# Learned estimates of DFT results for known or invented materials

According to ML-r2SCAN with HSE06 band edges, the InAs(001)/InBi interface (remark: this method failed a lab check) has a Schottky barrier Φn of -0.3 eV. According to ML-r2SCAN with HSE06 band edges, VCoSi on Si(001) (remark: this method failed a lab check) has a Schottky barrier Φn of 0.6 eV. At the ML-r2SCAN with HSE06 band edges level, MoNi4 on 6H-SiC(000-1) (remark: this method failed a lab check) shows a Schottky barrier Φn of 1.1 eV. According to ML-r2SCAN with HSE06 band edges, TaNi2Ga on Si(001) (remark: this method failed a lab check) has a Schottky barrier Φn of 0.5 eV. At the ML-r2SCAN with HSE06 band edges level, the GaAs(001)/Ni₃Si interface (remark: this method failed a lab check) shows a Schottky barrier Φn of 0.7 eV. At the ML-r2SCAN with HSE06 band edges level, the ZnO(0001)/ScAs interface (remark: this method failed a lab check) shows a Schottky barrier Φn of -0.7 eV. At the ML-r2SCAN with HSE06 band edges level, the GaN(0001)/ScGa₃ interface (remark: this method failed a lab check) shows a Schottky barrier Φn of 0.9 eV. At the ML-r2SCAN with HSE06 band edges level, the ZnSe(110)/Hf₂Ni interface (remark: this method failed a lab check) shows a Schottky barrier Φn of 0.5 eV. At the ML-r2SCAN with HSE06 band edges level, Sc5Si3 on O-terminated diamond(110) (remark: this method failed a lab check) shows a Schottky barrier Φn of 3.2 eV. According to ML-r2SCAN with HSE06 band edges, the SiGe(110)/Pt interface (remark: this method failed a lab check) has a Schottky barrier Φn of 0.8 eV. At the ML-r2SCAN with HSE06 band edges level, the H-terminated diamond(110)/AuCu interface (remark: this method failed a lab check) shows a Schottky barrier Φn of 4.9 eV. According to ML-r2SCAN with HSE06 band edges, the InP(110)/VIr₃ interface (remark: this method failed a lab check) has a Schottky barrier Φn of 0.3 eV.